Output of a DFT surrogate (not calculations)

Within ML-r2SCAN+rVV10, Al2Zn2S5 [P6_3mc, No. 186] is found to have a hole effective mass mh* of 1.1 mₑ. CaYO4 [P1, No. 1] was studied in ML-r2SCAN, where its hole effective mass mh* equals 6 mₑ. Ac4Sr4Te2O11 [P-1, No. 2] was studied in ML-r2SCAN, where its hole effective mass mh* equals 1.8 mₑ. Y3AsSe3 [P63/m] was studied in ML-r2SCAN+rVV10, where its hole effective mass mh* equals 0.6 mₑ. BiGaSnO5 [P-1] was studied in ML-r2SCAN, where its hole effective mass mh* equals 2.5 mₑ. GdGa3B4O12 [P6_3/mcm, No. 193] was studied in ML-r2SCAN, where its hole effective mass mh* equals 3.1 mₑ. GaMg2AgSe2S2 [P-1, No. 2] was studied in ML-r2SCAN+rVV10, where its hole effective mass mh* equals 1.5 mₑ. Gd2PoS2 [P-3m1, No. 164] was studied in ML-r2SCAN+rVV10, where its hole effective mass mh* equals 0.5 mₑ. AlSr3BO6 [P1, No. 1] was studied in ML-r2SCAN, where its hole effective mass mh* equals 5 mₑ. Within ML-HSE06 with spin-orbit coupling where it matters, averaged at 300 K, over all directions, YAuSe2 [R-3m, No. 166] is found to have a ⟨mh*⟩ (HSE06) of 0.5 mₑ. Within ML-r2SCAN+rVV10, HgZnK8As4 [Pban, No. 50] is found to have a hole effective mass mh* of 4 mₑ. Within ML-r2SCAN, KNaGeF6 [Pnma] is found to have a hole effective mass mh* of 23 mₑ. Within ML-r2SCAN+rVV10, Pb2RbCs2Cl7 [I4/mmm, No. 139] is found to have a hole effective mass mh* of 0.4 mₑ. Within ML-r2SCAN, MoSc6O12 [R-3, No. 148] is found to have a hole effective mass mh* of 3 mₑ. NbTaNa2O10 [C2, No. 5] was studied in ML-r2SCAN, where its hole effective mass mh* equals 8 mₑ. C14Ga15BrO [P2_1, No. 4] was studied in ML-r2SCAN+rVV10, where its hole effective mass mh* equals 1.4 mₑ.